Estimated by a model fitted to DFT

- gallium mononitride, complex of substitutional P on the Ga site and a N vacancy: estimated HSE06 binding energy (positive if they attract) (P_Ga(0) + v_N(0) → P_Ga–v_N(0)) 1.98 eV
- diamond (carbon), complex of a substitutional Sn dopant and a Ni interstitial: ML-HSE06 (remark: shallow levels aren't counted) transition level above valence band (+1/0) 2.1 eV
- GeO2 (P42/mnm), Br migration by the interstitial mechanism, rutile, charge -1: ML-r2SCAN migration barrier 0.4 eV
- monoclinic zirconium(IV) oxide, complex of substitutional C on the O site and substitutional In on the Zr site: surrogate HSE06 binding energy (positive if they attract) (C_O(+3) + In_Zr(-1) → C_O–In_Zr(+2)) 1.18 eV
- θ-Al2O3 (C2/m), Ba on Al's site next to interstitial Fe: ML-HSE06 binding energy (positive if they attract) (Ba_Al(-1) + Fe_i(+1) → Ba_Al–Fe_i(0)) 0.84 eV
- monoclinic gallium sesquioxide, complex of substitutional N on the O site and a N interstitial: surrogate HSE06 binding energy (positive if they attract) (N_O(-1) + N_i(-1) → N_O–N_i(-2)) -0.17 eV
- hexagonal lanthanum sesquioxide (P-3m1), complex of substitutional F on the O site and substitutional W on the La site: surrogate HSE06 (remark: shallow levels aren't counted) transition level above valence band (-3/-4) 5.06 eV
- zircon-type ZrSiO4, complex of substitutional W on the Zr site and substitutional Y on the Zr site: ML-predicted HSE06 (remark: shallow levels aren't counted) transition level above valence band (+1/0) 3.32 eV
- 4H-SiC (P63mc), Na on Si's site next to vanadium (V, which isn't a vacancy) on Si's site: surrogate HSE06 (remark: shallow levels aren't counted) transition level above valence band (0/-1) 1.15 eV
- hexagonal boron nitride, complex of a Fe interstitial and a Ni interstitial: ML-HSE06 binding energy (positive if they attract) (Fe_i(+1) + Ni_i(+1) → Fe_i–Ni_i(+2)) -0.51 eV
- monoclinic hafnium(IV) oxide (P21/c), complex of substitutional As on the Hf site and substitutional S on the O site: surrogate HSE06 (remark: shallow levels aren't counted) transition level above valence band (+7/+5) 0.49 eV
- magnesium monoxide, diffusion of interstitial Pt, doubly positive: ML-r2SCAN migration barrier 1.26 eV